Estimated by a model fitted to DFT

| formula | functional | remark | result |
|---|---|---|---|
| TmMg(100) covered by Pd4S(001) | ML-r2SCAN+rVV10 | - | work of separation per unit area 4.68 J/m² |
| Ni(111)–rock salt-structured LiCl(110) interface | ML-r2SCAN+rVV10 | this method failed a lab check: a work of adhesion's change between two substrates | interface separation energy 0.66 J/m² |
| Ni2In3(10-10) covered by TaC(100) | ML-r2SCAN+rVV10 | - | work of separation per unit area 2.15 J/m² |
| YPd3(110) covered by V3S(110) | ML-r2SCAN+rVV10 | - | work of separation per unit area 2.91 J/m² |
| Mg2Si(110) covered by Nb3Te(110) | ML-r2SCAN+rVV10 | this method failed a lab check: work of separation | work of separation per unit area 2.83 J/m² |
| Pm-3n V3Si(110) on Pm-3m MgAg(110) | ML-r2SCAN+rVV10 | - | work of separation per unit area 2.76 J/m² |
| Zr5Al3C(10-10) covered by LaCuO3(01-12) | ML-r2SCAN+rVV10 | - | work of separation per unit area 7.3 J/m² |
| LaAsTe(101) covered by Ni3P(110) | ML-r2SCAN+rVV10 | this method failed a lab check: work of separation | work of separation per unit area 1.25 J/m² |